Formula	Symmetry	Functional	Remark	Result
P42/mnm IrO2(101) on Fm-3m PbS(100), fit 2	-	ML-r2SCAN+rVV10	this method failed a lab check	ideal work of separation 1.21 J/m2
tetragonal NiF2(100) covered by rock-salt LiI(100)	-	ML-r2SCAN+rVV10 with HSE06 band edges	-	valence band offset (film relative to the substrate) 2.62 eV
a-Zr–Y–Nb–O (22.1 at.% Zr, 10 at.% Y, 2.4 at.% Nb and 65.4 at.% O)	-	ML-r2SCAN with HSE06's shift	a learned potential made the glass; this method failed a lab check	predicted Tauc bandgap Eg 4.73 eV
Sr4TaIn5Ag2Pd4	C2/m	ML-r2SCAN	-	shear modulus μ 22.3 GPa
a-Si–Ta–Y–O–N (21.5 at.% Si, 9.8 at.% Ta, 5.1 at.% Y, 40.7 at.% O and 22.9 at.% N)	-	ML-HSE06	a learned potential made the glass	predicted energy gap including band tails 3.58 eV
O12Re4Sr	Im-3m, no. 229	ML-r2SCAN	-	electrical resistivity at 300 K 8.7 micro-ohm cm
Ag3CoGePd2TiZn	C2, no. 5	ML-r2SCAN	-	free-carrier plasma frequency 2.90 eV
CoZrGa amorphous alloy (atomic ratio Co:Zr:Ga = 55:24:21)	-	ML-r2SCAN	a learned potential made the glass	formation energy relative to the pure elements -0.16 eV/atom